Estimated by a model fitted to DFT

- 3C-SiC in F-43m, single Ag atom replacing C adjacent to the Ge_Si substitutional defect: ML-estimated HSE06 complex binding energy, Ag_C(-3) + Ge_Si(0) → Ag_C–Ge_Si(-3) -0.14 eV